{"formula": "Fm-3m Pt(111) on C2/m ZnV2O6(10-1)", "xc": "ML-r2SCAN+rVV10 with HSE06 band edges", "remark": "this method failed a lab check", "ΦBn [eV]": 0.93}
{"formula": "body-centered tetragonal In (110) on top of orthorhombic InGaN2 (010) [wurtzite (10-10)]", "xc": "ML-r2SCAN+rVV10 with HSE06 band edges", "remark": "this method failed a lab check", "ΦBn [eV]": 0.06}
{"formula": "hexagonal WB2 (0001) on top of cubic BaS (100)", "xc": "ML-r2SCAN+rVV10 with HSE06 band edges", "remark": "this method failed a lab check", "ΦBn [eV]": 0.16}
{"formula": "C2/m Ta2Te3(20-1) on Pnma Sr2Si(001), fit 2", "xc": "ML-r2SCAN+rVV10 with HSE06 band edges", "remark": "this method failed a lab check", "ΦBn [eV]": 0.61}